This document contains no calculations or measurements, only machine-learned estimates of what each named method would give. Some random noise has been added.

We consider a layer of Sb(0001) on a substrate of ZrO2-terminated cubic perovskite-structured BaZrO3(001) with 5.3e14 Cl atoms per square centimetre sandwiched between them (remark: this method failed a lab check: a work of adhesion's change between two substrates), for which the ML-predicted r²SCAN+rVV10 separation energy per unit area (after relaxation, impurity kept on the side that minimizes the energy) is 0.62 J/m2.
If ML-predicted r²SCAN+rVV10 is used for a film of Al(001) on rock salt-structured NaF(110) with 5.6e14 atoms/cm² of O at the interface (remark: this method failed a lab check: a work of adhesion's change between two substrates), the resulting work of separation (relaxed separated slabs minus the joined interface, per unit area, with the impurity on its preferred side) is about 1.0 J/m2.
With the ML-predicted r2SCAN meta-GGA functional, the relaxed separation energy per unit area for the TiAl(101)/fluorite-structured CaF2(111) interface with 8.9 Cl atoms per square nanometre (remark: not checked against measurements) works out to about 0.0 J/m2.
Method: ML-predicted r²SCAN+rVV10; property: work of separation (relaxed, with the impurity staying on whichever surface gives the lower energy); structure: the Pd(001)/B-terminated CuAl2-structured Mo2B(001) boundary decorated with 9.8 S atoms per square nanometre (remark: this method has passed no lab check, and failed one on pairs that react); value: about 1.4 J/m2.
